ML-HSE06 hybrid DFT gives the Li interstitial (Li_i) in barium bismuth oxide (Ba2Bi2O7) (Imma) (remark: further charges may be stable) a (+/0) donor level above the valence band of 1.41 eV.
ML-DFT (PBEsol) predicts that MoCoP2 (P63/mmc) has a modulus of rigidity (G) of 131 GPa.
ML-r²SCAN+rVV10 gives zinc iodide (ZnI2) (Ibam) (at 300 K) a lattice thermal conductivity κ_pure of isotopically pure material of 0.77 W/mK.
ML-HSE06 with spin–orbit coupling gives InAs/In0.3125Al0.6875As0.75P0.25 on InP(001) (remark: this method failed a lab check) a valence band offset ΔEv (positive if lower in In0.3125Al0.6875As0.75P0.25) of 0.47 eV.